Machine-learning estimates, not calculations

film of Rb$_{2}$Se (111) on PtF$_{4}$ (100) by ML-r2SCAN+rVV10 => separation work 1.87 J m-2
Pm-3m TaIr3(110) on Fd-3m LaPt2(111) by ML-r2SCAN+rVV10 => separation work 4.22 J m-2
Im-3m Cs(100) on P63/mmc Dy(10-11) by ML-r2SCAN+rVV10 => separation work 0.52 J m-2
film of TiSb$_{2}$ (101) on ScAl$_{3}$ (110) by ML-r2SCAN+rVV10 => separation work 2.04 J m-2
film of Sr (0001) on ZrIr$_{3}$ (111) by ML-r2SCAN+rVV10 => separation work 2.47 J m-2
film of Mg (0001) on ThTe (110) by ML-r2SCAN+rVV10 => separation work 1.15 J m-2
film of PdCoO$_{2}$ (01$\bar{1}$2) on ThN (100) by ML-r2SCAN+rVV10 => separation work 3.12 J m-2
film of LiO (11$\bar{2}$0) on GeSe (001) by ML-r2SCAN+rVV10 => separation work 0.51 J m-2
film of HfIr$_{3}$ (111) on SrTiO$_{3}$ (100) by ML-r2SCAN+rVV10 (remark: this method failed a lab check: work of separation) => separation work 1.94 J m-2
film of YAg (111) on Na (111) by ML-r2SCAN+rVV10 => separation work 1.18 J m-2
Rh (111)/TiSi-ended Ti$_{5}$Si$_{3}$ (10$\bar{1}$1) stack by ML-r2SCAN+rVV10 (remark: this method has passed no lab check, and failed one on pairs that react) => ideal work of separation (W$_{sep}$) 5.11 J m-2
film of Ti (0001) on CuGaSe$_{2}$ (110) by ML-r2SCAN+rVV10 (remark: this method failed a lab check: work of separation) => separation work 2.8 J m-2
Ir (111)/TaB (101) stack by ML-r2SCAN+rVV10 (remark: this method has passed no lab check, and failed one on pairs that react) => ideal work of separation (W$_{sep}$) 5.15 J m-2
film of Ag (110) on BaNbO$_{3}$ (100) by ML-r2SCAN+rVV10 => separation work 1.29 J m-2
film of NbIr$_{3}$ (100) on Hf$_{2}$Ge (112) by ML-r2SCAN+rVV10 => separation work 4.96 J m-2
film of NbAs (001) on ZrPtGe (001) by ML-r2SCAN+rVV10 => separation work 4.06 J m-2
film of Pt$_{2}$Si (101) on KLaO$_{2}$ (10$\bar{1}$4) by ML-r2SCAN+rVV10 (remark: this method failed a lab check: work of separation) => separation work 1.04 J m-2
film of Ta$_{2}$O$_{5}$ (110) on AlP (110) by ML-r2SCAN+rVV10 => separation work 0.87 J m-2
film of PtCoO$_{2}$ (0001) on Sc$_{2}$C (10$\bar{1}$0) by ML-r2SCAN+rVV10 => separation work 4.8 J m-2
film of ScB$_{2}$ (0001) on NbAs$_{2}$ (001) by ML-r2SCAN+rVV10 => separation work 3.83 J m-2
film of Li$_{2}$O (111) on LaNbO$_{4}$ (010) by ML-r2SCAN+rVV10 => separation work 0.53 J m-2
film of VIr$_{3}$ (110) on orthorhombic BiVO$_{4}$ (010) by ML-r2SCAN+rVV10 (remark: this method failed a lab check: work of separation) => separation work 1.85 J m-2
film of As (0001) on KI (100) by ML-r2SCAN+rVV10 (remark: this method failed a lab check: work of separation) => separation work 0.22 J m-2
Fm-3m Ir2P(110) on Fm-3m Co(100) by ML-r2SCAN+rVV10 => separation work 3.84 J m-2
CuAu (101)/rutile-structured SiO$_{2}$ (110) stack by ML-r2SCAN+rVV10 (remark: this method failed a lab check: a work of adhesion's change between two substrates) => ideal work of separation (W$_{sep}$) 0.7 J m-2
R-3m Sb(0001) on Pm-3m TbHg(110) by ML-r2SCAN+rVV10 => separation work 1.3 J m-2
film of ZrMo$_{2}$ (100) on hexagonal BN (0001) by ML-r2SCAN+rVV10 (remark: this method failed a lab check: work of separation) => separation work 0.8 J m-2
film of hexagonal La (0001) on hexagonal Si$_{3}$N$_{4}$ (0001) by ML-r2SCAN+rVV10 (remark: this method failed a lab check: work of separation) => separation work 3.49 J m-2
Nb (110)/CaO (110) stack by ML-r2SCAN+rVV10 (remark: this method failed a lab check: a work of adhesion's change between two substrates) => ideal work of separation (W$_{sep}$) 1.79 J m-2
film of ScPt$_{3}$ (100) on InGaP$_{2}$ (100) [zincblende (110)] by ML-r2SCAN+rVV10 (remark: this method failed a lab check: work of separation) => separation work 2.8 J m-2
Pm-3m ScPd3(110) on Cmcm YGe3(021) by ML-r2SCAN+rVV10 => separation work 3.05 J m-2
film of MnBi (10$\bar{1}$0) on InS (010) by ML-r2SCAN+rVV10 (remark: this method failed a lab check: work of separation) => separation work 1.07 J m-2